Machine-learning estimates, not calculations

Formula, Symmetry, System, Method, Migration barrier [eV]
YOF, R-3m, "Sn migration by the interstitial mechanism, rhombohedral, charge +4", surrogate DFT-r2SCAN, 2.7
zirconium nitride, "Fm3̄m, no. 225", "diffusion of zirconium-site tin via zirconium vacancies, rock-salt", surrogate DFT-r2SCAN, 3.52
zirconia, "P4₂/nmc, no. 137", "carbon interstitial migration, tetragonal, +4 charge state", estimated DFT-HSE06, 1.59
scandium oxide, "Ia3̄, no. 206", "cobalt interstitial migration, bixbyite, +1 charge state", ML-DFT-HSE06, 1.38
In2O3, Ia-3, "Cl migration by the interstitial mechanism, bixbyite, charge +3", surrogate DFT-r2SCAN, 1.73
Ta, Im-3m, "O migration by the vacancy mechanism, bcc, on Ta's site, paired with a vacancy of Ta", surrogate DFT-r2SCAN, 1.05
titanium dioxide, "P4₂/mnm, no. 136", "zirconium interstitial migration, rutile, +2 charge state", ML-predicted DFT-r2SCAN, 1.66
silicon carbide, "F4̄3m, no. 216", "copper interstitial migration, 3C, neutral", ML-DFT-r2SCAN, 1.48
aluminum arsenide, -, "antimony interstitial migration, -1 charge state", ML-estimated DFT-HSE06, 0.96
gallium nitride, -, "tantalum interstitial migration, +5 charge state", ML-DFT-r2SCAN, 1.88